Estimates for ideal, clean interfaces

Crystal	Functional	Remark	Interface separation energy [J/m2]
V(110)/GaN(10−10)	ML-r²SCAN+rVV10	this method failed its lab check	3.35
Hf(0001)/BaO-ended BaSnO3(001)	ML-r²SCAN+rVV10	this method failed a lab check: a work of adhesion's change between two substrates	1.38